Output of a DFT surrogate for materials that may not exist.

Within ML-r2SCAN shifted to the HSE06 gap, Zn2Ge2AsN3 (space group C2) is found to have a birefringence Δn at long wavelengths of 0.05.
Within ML-r2SCAN+rVV10, MgZnSe2 (space group Pmc21) (at 300 K) is found to have a median group velocity v_g of the heat carriers of 2.1 km/s.